Machine-learning estimates, not calculations

| Crystal | Symmetry | System | Functional | Remark | Result |
|---|---|---|---|---|---|
| β-Ga2O3 | C2/m | As on Ga's site next to P on Ga's site | ML-estimated HSE06 | - | binding energy (positive if they attract) (As_Ga(+2) + P_Ga(+2) → As_Ga–P_Ga(+4)) -1.16 eV |
| Cu2O | Pn-3m | B on the Cu site paired with an O vacancy | ML-estimated HSE06 | - | binding energy when E_F lies at mid-gap 0.14 eV |
| α-quartz SiO2 | - | first-neighbour pair formed by a vacant O site and substitutional Li on the Si site | ML-HSE06 | shallow levels aren't counted | transition level above valence band (+1/-1) 2.63 eV |
| alpha-quartz GeO2 | P3121 | N on O's site next to Sn on Ge's site | ML-estimated HSE06 | - | charge-conserving binding energy for N_O(+2) + Sn_Ge(0) → N_O–Sn_Ge(+2) 0.35 eV |
| CoSi2 | Fm-3m | vacancy-mediated Ta diffusion, fluorite-type, on Si's site, paired with a vacancy of Si | ML-predicted r2SCAN | - | migration enthalpy 2.15 eV |
| silicon | - | complex of one Co atom in an interstitial position and the O-on-Si substitution at nearest-neighbour separation | ML-estimated HSE06 | shallow levels aren't counted | +1/0 level relative to the VBM 0.61 eV |
| h-BN | P63/mmc | Hf on B's site next to interstitial O | ML-predicted HSE06 | shallow levels aren't counted | +1/-1 level relative to the VBM 2.03 eV |
| LiTaO3 | R3c | interstitial W atoms [+2], rhombohedral | ML-predicted r2SCAN | - | rate-limiting migration barrier 1.96 eV |
| wurtzite GaN | - | mobile interstitial Bi carrying total charge +3 | estimated r2SCAN | - | migration barrier 1.6 eV |
| 4H-SiC | - | Ge_C substitutional defect and F substituting for C on neighbouring sites | ML-HSE06 | shallow levels aren't counted | transition level above valence band (+3/+1) 0.8 eV |
| rutile TiO2 | - | nearest-neighbour pair of one Fe atom in place of a host Ti atom and N occupying one O site | estimated HSE06 | shallow levels aren't counted | transition level above valence band (+7/+5) 0.62 eV |
| rhombohedral YOF | - | Na(i)(+1) | ML-HSE06 | - | migration energy 1.92 eV |
| rock-salt MgO | - | nearest-neighbor pair of substitutional K on the Mg sublattice and Ga substituting for Mg | ML-predicted HSE06 | shallow levels aren't counted | +2/+1 level, VBM-referenced 0.21 eV |
| monoclinic ZrO2 | - | complex of Nb replacing a Zr atom and a Sb_Zr substitution | surrogate HSE06 | - | charge-conserving binding energy for Nb_Zr(-1) + Sb_Zr(-1) → Nb_Zr–Sb_Zr(-2) -0.07 eV |
| HfSiO4 | I41/amd | Cu_i defect immediately neighbouring substitutional Zr on the Hf site | ML-predicted HSE06 | - | binding energy (positive if they attract) (Zr_Hf(-1) + Cu_i(+1) → Zr_Hf–Cu_i(0)) 0.91 eV |
| fcc Au | - | Cd_Au bound to a nearest-neighbour Au vacancy | ML-predicted r2SCAN | - | migration barrier 0.9 eV |
| wurtzite AlN | - | Ca on Al's site next to P on N's site | ML-estimated HSE06 | - | complex binding energy with E_F at the conduction band's bottom -0.34 eV |
| zinc-blende AlAs | F-43m | Si replacing an Al atom beside Na substituting for Al | ML-estimated HSE06 | - | binding energy, neutral complex from neutral partners 2.18 eV |
| tetragonal SrTiO3 | - | empty O lattice site immediately neighbouring W occupying one Sr site | surrogate HSE06 | - | binding energy for all-neutral constituents 0.3 eV |
| hexagonal La2O3 | - | +1 state of Cl atom at an interstitial site | surrogate HSE06 | - | diffusion barrier 1.3 eV |
| zinc-blende GaAs | - | complex of Sc in place of one Ga atom and W on the Ga site | ML-HSE06 | - | energy lowering upon pairing, Sc_Ga(0) + W_Ga(+1) → Sc_Ga–W_Ga(+1) 0.1 eV |
| diamond-cubic Ge | Fd-3m | Cu_Ge-Zn_Ge complex | ML-HSE06 | - | binding energy (Fermi level at the conduction band's bottom) -0.45 eV |
| zinc-blende SiGe | F-43m | nearest-neighbor pair of interstitial fluorine and selenium on the germanium site, an ordered alloy | surrogate HSE06 | - | binding energy for E_F pinned at the conduction band's bottom 0.44 eV |
| Cu | Fm-3m | Li migration by the vacancy mechanism, fcc, on Cu's site, paired with a vacancy of Cu | ML-estimated r2SCAN | - | long-range migration barrier 0.67 eV |